* a-As0.48Se0.25Sn0.22Si0.05: ML-r2SCAN+rVV10 (remark: a learned potential made the glass) density 5.1 g/cm^3
* ScTl2RhO4 (R3): ML-r2SCAN and r2SCAN+rVV10 static εr 30
* interface between YRh5 and β-Ga2O3(010): ML-r2SCAN meta-GGA specific interfacial energy 0.2 J/m²
* cubic GaSb (F-43m, #216), gallium interstitial migration, ion charge: 3, path: the easiest: ML-r2SCAN+rVV10 on a learned potential's paths diffusion barrier 0.6 eV
* orthorhombic PdRh2W (Pmmn, #59), (001) slab: ML-RPBE H adsorption energy (RPBE) -0.3 eV
* Co2Cu2P2Te2O13 (C2/c): ML-r2SCAN meta-GGA shear modulus 39 GPa
* orthorhombic GeO4Sr2 (Pnma, #62), oxygen self-interstitial (O_{i}): ML-HSE06 hybrid DFT (remark: further charges may be stable) (+1/0) charge transition level above the VBM 1.0 eV
* YBiAlRhO6 (P-1), Y vacancy: ML-r2SCAN with HSE06 band edges (remark: further charges may be stable) (+1/0) charge transition level above the VBM 0.3 eV
* rhombohedral CN3Zr4 (R-3m, #166): ML-DFT (PBEsol) electron-phonon resistivity at 300 K 13 micro-ohm cm
* Be4Ga6O12S (R3c): ML-r2SCAN meta-GGA isotope-pure κph at T = 300 K, averaged over directions (BTE, r2SCAN) 12 W m⁻¹ K⁻¹
* Ru2WO7 (P-1), (-111) surface: ML-r2SCAN+rVV10 γ_surf 1.3 J/m²
* monoclinic AsAuInPS6 (C2/c, #15), (22-1) slab: ML-BEEF-vdW, on RPBE's structures ΔE_ads of O* (DFT, BEEF-vdW) 1.3 eV
* monoclinic Te4VZr (P2/m, #10): ML-r2SCAN+rVV10 B0 30 GPa
* amorphous Pr0.6Mg0.4O0.79N0.34 on Si: ML-r2SCAN with hybrid band edges (remark: a learned potential made the glass; this method failed a lab check; 4f levels left out) electron injection barrier 0.8 eV
* Sr4CoHf5O16 (Cm): ML-r2SCAN meta-GGA estimated band gap 0.8 eV
* rutile-structured MgF2(101)–CuZn(110) interface: ML-r2SCAN+rVV10 with HSE06 band edges electron injection barrier 3.3 eV